Machine-learning estimates, not calculations

| Formula | Symmetry | Case | Method | Remark | Result |
|---|---|---|---|---|---|
| θ-alumina | - | beryllium replacing aluminum neighboring titanium replacing aluminum | ML-HSE06 hybrid DFT | - | binding energy (positive if they attract) (between neutral defects) 3.31 eV |
| wurtzite gallium nitride | P6_3mc, no. 186 | tellurium replacing nitrogen neighboring a gallium vacancy | ML-estimated HSE06 hybrid DFT | - | binding energy (positive if they attract) (Te_N(+1) + v_Ga(-1) → Te_N–v_Ga(0)) 4.2 eV |
| monoclinic zirconia | P2_1/c, no. 14 | indium replacing zirconium neighboring tungsten replacing zirconium | ML-HSE06 hybrid DFT | shallow levels aren't counted | transition level above valence band (+1/0) 3.17 eV |
| β-gallium oxide | - | rhenium replacing gallium neighboring an oxygen interstitial | estimated HSE06 hybrid DFT | - | binding energy (positive if they attract) (Re_Ga(+3) + O_i(0) → Re_Ga–O_i(+3)) 0.38 eV |
| monoclinic hafnium oxide | - | nickel replacing hafnium neighboring tin replacing hafnium | surrogate HSE06 hybrid DFT | - | binding energy (positive if they attract) (Ni_Hf(-2) + Sn_Hf(-2) → Ni_Hf–Sn_Hf(-4)) -0.36 eV |
| alpha-quartz SiO2 | P3221 | As on Si's site next to Li on Si's site | surrogate HSE06 hybrid DFT | - | binding energy (positive if they attract) (Fermi level at the valence band's top) 0.09 eV |
| disilicon dinitride oxide | Cmc2_1, no. 36 | gallium replacing oxygen neighboring tin replacing silicon | ML-predicted HSE06 hybrid DFT | - | binding energy (positive if they attract) (Ga_O(+1) + Sn_Si(0) → Ga_O–Sn_Si(+1)) 1.35 eV |
| 4H-silicon carbide | - | aluminum replacing silicon neighboring nitrogen replacing carbon | surrogate HSE06 hybrid DFT | - | binding energy (positive if they attract) (Fermi level at the conduction band's bottom) 0.96 eV |
| diamond-cubic germanium | Fd-3m, no. 227 | substitutional chromium neighboring oxygen at an interstitial site | ML-predicted HSE06 hybrid DFT | - | binding energy (positive if they attract) (Cr_Ge(0) + O_i(0) → Cr_Ge–O_i(0)) 0.38 eV |
| titanium dioxide | P4_2/mnm, no. 136 | phosphorus diffusing interstitially, rutile, charge state +1 | estimated r2SCAN meta-GGA | - | migration barrier 1.04 eV |
| aluminum nitride | P6_3mc, no. 186 | silicon diffusing interstitially, wurtzite, charge state +2 | estimated HSE06 hybrid DFT | - | migration barrier 1.38 eV |
| ordered Hf0.5Zr0.5O2 | Pc, no. 7 | phosphorus replacing hafnium neighboring zinc replacing zirconium, ordered alloy | ML-HSE06 hybrid DFT | - | binding energy (positive if they attract) (Fermi level at mid-gap) 0.86 eV |
| tetragonal germanium dioxide | - | potassium replacing germanium neighboring nitrogen replacing oxygen | ML-estimated HSE06 hybrid DFT | shallow levels aren't counted | transition level below conduction band (+4/+3) 2.96 eV |
| hexagonal boron nitride | - | carbon replacing boron neighboring sodium at an interstitial site | ML-estimated HSE06 hybrid DFT | - | binding energy (positive if they attract) (C_B(0) + Na_i(-1) → C_B–Na_i(-1)) 1.8 eV |
| zincblende zinc sulfide | F-43m, no. 216 | magnesium replacing zinc neighboring tungsten replacing zinc | ML-HSE06 hybrid DFT | - | binding energy (positive if they attract) (Fermi level at mid-gap) 0.1 eV |
| carbon | Fd-3m, no. 227 | chlorine diffusing interstitially, diamond-cubic, charge state 0 | ML-r2SCAN meta-GGA | - | migration barrier 1.71 eV |
| lanthanum aluminate | R-3c, no. 167 | boron diffusing interstitially, rhombohedral, charge state -1 | ML-r2SCAN meta-GGA | - | migration barrier 1.77 eV |
| IGZO | P2/m, no. 10 | iron replacing zinc neighboring phosphorus replacing zinc, ordered alloy | surrogate HSE06 hybrid DFT | shallow levels aren't counted | transition level above valence band (+3/+1) 2.33 eV |
| beta-silicon nitride | - | lanthanum replacing silicon neighboring antisite silicon on the nitrogen sublattice | ML-HSE06 hybrid DFT | - | binding energy (positive if they attract) (La_Si(+1) + Si_N(+1) → La_Si–Si_N(+2)) 3.45 eV |
| hexagonal lanthanum oxide | - | tin replacing lanthanum neighboring carbon at an interstitial site | ML-HSE06 hybrid DFT | - | binding energy (positive if they attract) (between neutral defects) 1.92 eV |
| rutile SnO2 | P42/mnm | Lu on Sn's site next to S on O's site | ML-predicted HSE06 hybrid DFT | shallow levels aren't counted | transition level above valence band (+5/+3) 1.01 eV |
| cubic indium oxide | - | magnesium replacing indium neighboring vanadium at an interstitial site | surrogate HSE06 hybrid DFT | shallow levels aren't counted | transition level above valence band (+2/+1) 2.52 eV |
| gallium arsenide | F-43m, no. 216 | arsenic-vacancy-assisted migration of arsenic-site carbon, zinc-blende, charge state -1 | ML-predicted r2SCAN meta-GGA | - | migration barrier 2.5 eV |
| wurtzite zinc oxide | P6_3mc, no. 186 | barium replacing zinc neighboring sodium replacing zinc | ML-estimated HSE06 hybrid DFT | - | binding energy (positive if they attract) (Ba_Zn(0) + Na_Zn(-1) + h⁺ → Ba_Zn–Na_Zn(0)) 0.35 eV |